Machine-learning estimates, not calculations

## rutile O2Sn (P4_2/mnm), F_i-Lu_Sn pair
estimated DFT-HSE06 results
remark: shallow levels aren't counted
(+/0) thermodynamic transition level above the valence band edge: 0.28 eV

## 2H-MoS2 (P6_3/mmc), Co_i-V_S pair
ML-predicted DFT-HSE06 results
pair binding energy (V_S^- + Co_i^+ → (V_S-Co_i)^0, isolated defects minus complex): 1.21 eV

## h-BN (P6_3/mmc), Ta_B-La_B pair
estimated DFT-HSE06 results
pair binding energy (La_B^0 + Ta_B^2+ → (La_B-Ta_B)^2+, isolated defects minus complex): 1.07 eV

## Si-I, Se_Si-Pd_Si pair
surrogate DFT-HSE06 results
pair binding energy (EF at midgap, isolated defects minus complex): 1.34 eV

## θ-Al2O3, Mo diffusing interstitially, q = +4
ML-estimated DFT-r2SCAN results
migration barrier: 1.82 eV

## wurtzite GaN (P6_3mc), P_N-Mn_Ga pair
ML-DFT-HSE06 results
remark: shallow levels aren't counted
(0/-) thermodynamic transition level below the conduction band edge: 1.08 eV

## polar orthorhombic HfO2 (Pca2_1), vanadium at an interstitial site neighboring a Cu atom occupying a Hf lattice site
ML-estimated DFT-HSE06 results
pair binding energy (Cu_Hf^3- + vanadium_i^- → (Cu_Hf-vanadium_i)^4-, isolated defects minus complex): 0.46 eV

## zinc-blende SeZn (F-43m), Fe_i-Sb_Zn pair
ML-DFT-HSE06 results
remark: shallow levels aren't counted
(0/-) thermodynamic transition level above the valence band edge: 2.11 eV

## zinc-blende GaSb (F-43m), Sc_Ga-P_Ga pair
surrogate DFT-HSE06 results
pair binding energy (P_Ga^2+ + Sc_Ga^0 → (P_Ga-Sc_Ga)^2+, isolated defects minus complex): 0.1 eV

## α-quartz O2Si, Y_Si-C_O pair
ML-DFT-HSE06 results
remark: shallow levels aren't counted
(-/2-) thermodynamic transition level above the valence band edge: 5.83 eV

## zinc-blende AsGa, Li_i-Al_Ga pair
ML-DFT-HSE06 results
pair binding energy (EF at midgap, isolated defects minus complex): -0.06 eV

## 4H-CSi, C_i-Sn_C pair
surrogate DFT-HSE06 results
pair binding energy (Sn_C^0 + C_i^+ → (Sn_C-C_i)^+, isolated defects minus complex): 1.04 eV

## wurtzite BeO, Y_Be-La_Be pair
ML-predicted DFT-HSE06 results
pair binding energy (La_Be^0 + Y_Be^- → (La_Be-Y_Be)^-, isolated defects minus complex): 1.8 eV

## bixbyite In2O3 (Ia-3), Mg_In-Br_O pair
surrogate DFT-HSE06 results
pair binding energy (neutral defects, isolated defects minus complex): 2.72 eV

## zinc-blende SZn, Fe_i-Mn_Zn pair
estimated DFT-HSE06 results
pair binding energy (Mn_Zn^0 + Fe_i^+ → (Mn_Zn-Fe_i)^+, isolated defects minus complex): 0.52 eV

## zinc-blende InP, Pt diffusing interstitially, q = +1
ML-estimated DFT-r2SCAN results
migration barrier: 0.55 eV

## sinoite (N2OSi2), Te_O-P_N pair
estimated DFT-HSE06 results
pair binding energy (EF at midgap, isolated defects minus complex): 0.28 eV

## C (Fd-3m), Na on C's site next to interstitial Ni
surrogate DFT-HSE06 results
pair binding energy (Na_C^- + Ni_i^0 → (Na_C-Ni_i)^-, isolated defects minus complex): 4.72 eV

## hafnon (HfO4Si), Ni_i-Al_Hf pair
ML-predicted DFT-HSE06 results
pair binding energy (Al_Hf^- + Ni_i^+ → (Al_Hf-Ni_i)^0, isolated defects minus complex): 1.21 eV

## baddeleyite (O2Zr), Sn_Zr-O_Zr pair
ML-predicted DFT-HSE06 results
remark: shallow levels aren't counted
(4-/6-) thermodynamic transition level below the conduction band edge: 0.54 eV

## MgO (Fm-3m), Y on Mg's site next to a vacancy of O
surrogate DFT-HSE06 results
pair binding energy (EF at the VBM, isolated defects minus complex): -1.14 eV

## O4SiZr (I4_1/amd), F_i-Na_Zr pair
surrogate DFT-HSE06 results
pair binding energy (neutral defects, isolated defects minus complex): 1.87 eV

## hexagonal La2O3 (P-3m1), Br on O's site next to Li on La's site
ML-estimated DFT-HSE06 results
remark: shallow levels aren't counted
(2+/+) thermodynamic transition level above the valence band edge: 0.61 eV

## HfO4Zr (Pc), W_Hf-Ag_Hf pair, ordered arrangement of the alloy atoms
ML-estimated DFT-HSE06 results
remark: shallow levels aren't counted
(3-/4-) thermodynamic transition level above the valence band edge: 5.1 eV